Machine-learning estimates, not calculations

According to estimated r²SCAN+rVV10, hexagonal Sr(10-10) covered by tetragonal Mo2N(001) has a work of separation per unit area of 1.73 J/m2.
According to estimated r²SCAN+rVV10, Pm-3m TbZn(100) on Fd-3m Ge(111) (remark: this method failed a lab check: work of separation) has a work of separation per unit area of 2.6 J/m2.
At the estimated r²SCAN+rVV10 level, rhombohedral PtTe(0001) covered by tetragonal Ta2Si(211) shows a work of separation per unit area of 1.72 J/m2.
According to estimated r²SCAN+rVV10, CsCl-type VTc(111) covered by cubic ScAl3(110) has a work of separation per unit area of 4.35 J/m2.
According to estimated r²SCAN+rVV10, Fm-3m Ni(100) on Fm-3m Mg2Ge(111) (remark: this method failed a lab check: work of separation) has a work of separation per unit area of 2.25 J/m2.
At the estimated r²SCAN+rVV10 level, orthorhombic Ba3P4(010) covered by rhombohedral NaNO3(11-20) shows a work of separation per unit area of 0.77 J/m2.
According to estimated r²SCAN+rVV10, orthorhombic PtSi(011) covered by orthorhombic RuB2(001) has a work of separation per unit area of 3.11 J/m2.
At the estimated r²SCAN+rVV10 level, hexagonal MoP(10-10) covered by orthorhombic CrB(010) shows a work of separation per unit area of 4.29 J/m2.
According to estimated r²SCAN+rVV10, rhombohedral CaCN2(01-12) covered by body-centered cubic Ta(110) (remark: this method failed a lab check: work of separation) has a work of separation per unit area of 1.15 J/m2.
According to estimated r²SCAN+rVV10, orthorhombic Ge2ON2(100) covered by rhombohedral double perovskite Ba2BiSbO6(10-11) has a work of separation per unit area of 1.17 J/m2.
According to estimated r²SCAN+rVV10, a Co(0001)/Si-terminated CoSi(111) (FeSi type) stack (remark: this method has passed no lab check, and failed one on pairs that react) has an interface separation energy of 3.93 J/m2.
According to estimated r²SCAN+rVV10, orthorhombic Ag2SeO4(111) covered by rhombohedral Ni3S2(10-11) (remark: this method failed a lab check: work of separation) has a work of separation per unit area of 0.88 J/m2.
At the estimated r²SCAN+rVV10 level, monoclinic LuNbO4(110) covered by cubic HfN(100) (remark: this method failed a lab check: work of separation) shows a work of separation per unit area of 1.51 J/m2.
At the estimated r²SCAN+rVV10 level, an AgMg(110)/TiO2(110) (rutile structure) stack (remark: this method failed a lab check: a work of adhesion's change between two substrates) shows an interface separation energy of 1.62 J/m2.
At the estimated r²SCAN+rVV10 level, monoclinic Pd7Se2(10-1) covered by L12 ScRh3(100) shows a work of separation per unit area of 3.75 J/m2.
At the estimated r²SCAN+rVV10 level, I4/m Zr5Te4(110) on Pm-3m TbMg(100) shows a work of separation per unit area of 1.81 J/m2.
According to estimated r²SCAN+rVV10, orthorhombic CaAg(010) covered by face-centered cubic Pt(111) has a work of separation per unit area of 3.07 J/m2.
At the estimated r²SCAN+rVV10 level, orthorhombic CrB(010) covered by hexagonal Co(10-10) shows a work of separation per unit area of 5.02 J/m2.
According to estimated r²SCAN+rVV10, hexagonal MoS2(0001) covered by CrB-type TaB(111) (remark: this method failed a lab check: work of separation) has a work of separation per unit area of 1 J/m2.
At the estimated r²SCAN+rVV10 level, hexagonal NbN(10-12) covered by hexagonal La(0001) shows a work of separation per unit area of 3.34 J/m2.
According to estimated r²SCAN+rVV10, body-centered cubic Nb(100) covered by CsCl-type ErMg(111) has a work of separation per unit area of 2.94 J/m2.
At the estimated r²SCAN+rVV10 level, face-centered cubic Pt(100) covered by CsCl-type YAg(110) shows a work of separation per unit area of 4.59 J/m2.
At the estimated r²SCAN+rVV10 level, B2 PrHg(100) covered by tetragonal CoSn2(110) shows a work of separation per unit area of 2.82 J/m2.
According to estimated r²SCAN+rVV10, orthorhombic perovskite YScO3(001) covered by monoclinic Pt3Si(10-1) (remark: this method failed a lab check: work of separation) has a work of separation per unit area of 1.87 J/m2.
At the estimated r²SCAN+rVV10 level, cubic SrZrO3(100) covered by tetragonal CdSnP2(100) shows a work of separation per unit area of 0.6 J/m2.
According to estimated r²SCAN+rVV10, tetragonal SnO2(110) covered by tetragonal BaHI(001) has a work of separation per unit area of 0.41 J/m2.
According to estimated r²SCAN+rVV10, P63/mmc Re(10-10) on I4/mcm Zr2Si(101) has a work of separation per unit area of 4.29 J/m2.
At the estimated r²SCAN+rVV10 level, orthorhombic InS(010) covered by C11b TaNi2(110) (remark: this method failed a lab check: work of separation) shows a work of separation per unit area of 2.72 J/m2.
According to estimated r²SCAN+rVV10, tetragonal BaO2(001) covered by monoclinic BiO2(100) has a work of separation per unit area of 0.58 J/m2.
According to estimated r²SCAN+rVV10, Pm-3m ErMg(100) on P63/mmc SrAgP(10-10) (remark: this method failed a lab check: work of separation) has a work of separation per unit area of 1.77 J/m2.
At the estimated r²SCAN+rVV10 level, cubic PbSe(100) covered by tetragonal Sr2Nb5O9(001) (remark: this method failed a lab check: work of separation) shows a work of separation per unit area of 1.19 J/m2.
At the estimated r²SCAN+rVV10 level, C2/m TaSb2(001) on P4/mbm Hf3Si2(100) shows a work of separation per unit area of 3.53 J/m2.